{"formula": "amorphous 70.9La2O3–20.5ZrO2–8.5HfO2 (mol%)", "xc": "ML-r²SCAN", "remark": "a learned potential made the glass", "static dielectric constant": 26}
{"formula": "amorphous Si19S68Se13", "xc": "ML-r²SCAN", "remark": "a learned potential made the glass", "static dielectric constant": 4.8}